Estimates from a network trained on simulations for materials that may not exist (not calculations).

At the ML-r²SCAN+rVV10 level, amorphous Al$_{0.41}$N$_{0.27}$H$_{0.32}$ (ρ = 2.542 g/cm³) (remark: a learned potential made the glass) shows an energy of formation of -1.06 eV per atom.
At the ML-r²SCAN+rVV10 with HSE06 band edges level, a R-3m Ca$_2$Pt$_3$O$_8$(0001)/R3m InSe(0001) junction shows a band offset VBM(Ca$_2$Pt$_3$O$_8$) − VBM(InSe) of 0.30 eV.
According to ML-r²SCAN+rVV10, triclinic Ir2 Pt2 S5 [P-1, no. 2] has an E$_f$ of -0.40 eV per atom.
According to ML-DFT-r2SCAN, rhombohedral Co17 Fe1 La7 Ni7 Si28 [R-3m, no. 166] has a compression modulus of 157 GPa.
According to ML-DFT-r2SCAN, largely disordered NiZr on amorphous Al2O3 with 7 O/nm² between them (remark: a learned potential made the glass; this method failed a lab check) has an effective work function of the metal on the dielectric of 3.71 eV.
At the ML-r²SCAN+rVV10 level, Pmmn Cu$_3$Sn(100) with a P4$_2$/n Nb$_3$Si(100) overlayer (remark: this method failed a lab check) shows an ideal work of separation of 3.14 J m⁻².
According to ML-DFT-HSE06, amorphous Pd$_{0.26}$Ge$_{0.18}$Sb$_{0.05}$Te$_{0.51}$ (remark: a learned potential made the glass) has an estimated E$_g$ excluding tail states of 1.64 eV.
At the ML-r²SCAN with HSE06 band edges level, Zr deposited on 4H-SiC(000-1) (remark: this method failed a lab check) shows an electron injection barrier of 0.96 eV.
According to ML-DFT-r2SCAN, monoclinic C14 Cr6 Y9 [C2/m, no. 12] has a modulus of rigidity of 81 GPa.
At the ML-DFT-r2SCAN level, the (10-14) rhombohedral Bi2 Ca3 Te6 surface [R-3m, no. 166] shows a γ$_{surf}$ of 0.35 J m⁻².
At the ML-r²SCAN+rVV10 level, orthorhombic Cu2 S1 Te2 [Aem2, no. 39] shows a modulus of rigidity of 16.3 GPa.
According to an ML model of a dielectric-dependent hybrid + SOC, an AgNb$_{0.75}$Sb$_{0.25}$O$_3$/PbHf$_{0.25}$Ge$_{0.75}$O$_3$ heterostructure, coherently strained to (001)-oriented Ba$_{0.5}$Pb$_{0.5}$TiO$_3$ (remark: this method failed a lab check) has a band offset CBM(PbHf$_{0.25}$Ge$_{0.75}$O$_3$) − CBM(AgNb$_{0.75}$Sb$_{0.25}$O$_3$) of 0.77 eV.
According to ML-r²SCAN+rVV10 with HSE06 band edges, a H interstitial defect (H$_{i}$) in tetragonal Ba1 Br12 Hg3 Rb4 [P4$_1$2$_1$2, no. 92] (in the growth environment that most promotes this defect) (remark: further charges may be stable) has a formation energy for E$_F$ in the middle of the band gap of 1.04 eV.
At the ML-DFT-HSE06 level, the (001) surface of C8H12N8O5 [P-1] (from the bulk band edges) shows an ionization energy of 6.84 eV.
According to an ML model of a learned potential, amorphous Ge$_{0.56}$Ta$_{0.28}$Sc$_{0.16}$O$_{2.06}$ has a density (d) of 4.60 g/cm³.
At the ML-DFT-r2SCAN level, cubic Cr4 Hf1 Ta1 [F-43m, no. 216] shows an E$_f$ of 0.09 eV per atom.
According to ML-DFT-r2SCAN, the (100) triclinic As2 Ir1 Si3 surface [P1, no. 1] (from the bulk band edges) has an ionization energy of 5.19 eV.
According to ML-r²SCAN+rVV10, monoclinic Ni6 Os1 Sc6 Sn5 [Cc, no. 9] has an estimated band gap of 0.00 eV.
According to ML-DFT-r2SCAN, tetragonal Fe1 Nb5 [P4/mmm, no. 123] has an unscreened plasma frequency of 5.73 eV.
At the ML-DFT-r2SCAN level, cubic Nb13 Y7 Zr4 [Fm-3m, no. 225] shows an estimated band gap of 0.00 eV.
According to ML-DFT-r2SCAN, VB2 on AlGaN2(000-1) has an interface energy of 1.48 J m⁻².
According to ML-DFT-r2SCAN, Ni2AgTe2As7 [R-3m] has a compression modulus of 49.0 GPa.
At the ML-r²SCAN+rVV10 level, P-1 Nb$_2$Se$_9$(001) with a P6$_3$/mmc BaAgSb(0001) overlayer (remark: this method failed a lab check) shows an ideal work of separation of 1.01 J m⁻².
At the ML-DFT-r2SCAN level, the (11-28) hexagonal B7 Be1 Ti4 surface [P-6m2, no. 187] shows a γ$_{surf}$ of 3.39 J m⁻².